Approximate values from a learned model for known or invented materials (not calculations):

Cd5TeS4 (space group I-4m2), Cs on S's site, in the growth that favours it most by ML-r²SCAN+rVV10 with HSE06 band edges (remark: further charges may be stable) -> formation energy with Fermi level in mid gap 2.1 eV
orthorhombic iron disilicide, Cu interstitial defect, at the chemical potential limit most favorable to the defect by ML-r²SCAN with HSE06 band edges (remark: further charges may be stable) -> formation energy with Fermi level in mid gap 2.7 eV
rooseveltite (bismuth(III) arsenate), Sn-for-Bi substitution, at the chemical potential limit most favorable to the defect by ML-r²SCAN with HSE06 band edges (remark: further charges may be stable) -> formation energy with Fermi level in mid gap 1.6 eV
Ca2Bi2O2Se3 (space group C2/m), antisite Se on the O sublattice, at the chemical potential limit most favorable to the defect by ML-r²SCAN with HSE06 band edges (remark: further charges may be stable) -> formation energy with Fermi level in mid gap 1.9 eV
β-strontium imide, Y-for-Sr substitution, at the chemical potential limit most favorable to the defect by ML-r²SCAN with HSE06 band edges (remark: further charges may be stable) -> formation energy with Fermi level in mid gap 0.4 eV
WSe2 (tungsten diselenide) (space group P6_3/mmc), vanadium-for-W substitution by an ML model of the study of a defect (r²SCAN+rVV10, against HSE06's band edges) (remark: further charges may be stable) -> defect's formation energy in mid-gap, under the growth that favours it -0.2 eV
MgSc2S4 (magnesium scandium sulfide) (space group C2/m), S vacancy, at the chemical potential limit most favorable to the defect by ML-r²SCAN+rVV10 with HSE06 band edges (remark: further charges may be stable) -> formation energy with Fermi level in mid gap 0.8 eV
Sc2NiTe4 (space group C2/m), Sc vacancy, at the chemical potential limit most favorable to the defect by ML-r²SCAN+rVV10 with HSE06 band edges (remark: further charges may be stable) -> formation energy with Fermi level in mid gap 0.9 eV
Zr3S3N2 (space group Cmcm), W-for-Zr substitution by an ML model of the study of a defect (r²SCAN, against HSE06's band edges) (remark: further charges may be stable) -> defect's formation energy in mid-gap, under the growth that favours it 1.5 eV
BaRh2Ge4S6 (space group Pbca), Ba vacancy, at the chemical potential limit most favorable to the defect by ML-r²SCAN with HSE06 band edges (remark: further charges may be stable) -> formation energy with Fermi level in mid gap 0.8 eV
IrBrCl2 (space group R-3c), O-for-Cl substitution, at the chemical potential limit most favorable to the defect by ML-r²SCAN with HSE06 band edges (remark: further charges may be stable) -> formation energy with Fermi level in mid gap 1.2 eV
Ge2SeS (space group P2_1/m), Eu-for-Ge substitution, at the chemical potential limit most favorable to the defect by ML-r²SCAN+rVV10 with HSE06 band edges (remark: further charges may be stable) -> formation energy with Fermi level in mid gap 0.7 eV
Cd4Te3S (space group P3m1), F on Te's site, in the growth that favours it most by ML-r²SCAN with HSE06 band edges (remark: further charges may be stable) -> formation energy with Fermi level in mid gap 0.8 eV
Ba3Sc2AmO9 (space group P-3m1), La-for-Am substitution by an ML model of the study of a defect (r²SCAN, against HSE06's band edges, with one trapped carrier's self-interaction removed) (remark: further charges may be stable) -> defect's formation energy in mid-gap, under the growth that favours it 1.9 eV
Fe4Ca2MgGe2N6 (space group C2/m), N vacancy, at the chemical potential limit most favorable to the defect by ML-r²SCAN with HSE06 band edges (remark: further charges may be stable) -> formation energy with Fermi level in mid gap 1.2 eV
Ga2SiTe5 (space group Pnnm), Te interstitial, at the chemical potential limit most favorable to the defect by ML-r²SCAN+rVV10 with HSE06 band edges (remark: further charges may be stable) -> formation energy with Fermi level in mid gap 1.1 eV